crystal & symmetry & method & adsorption energy of oxygen from HSE06 with the D4 dispersion correction [eV] \\
\hline
(110) Ag$_2$CaGeSe$_4$ surface & I$\bar{4}$, tetragonal & an ML model of the study of adsorption in HSE06+D4 (starting from r²SCAN+rVV10's structures) & 1.37 \\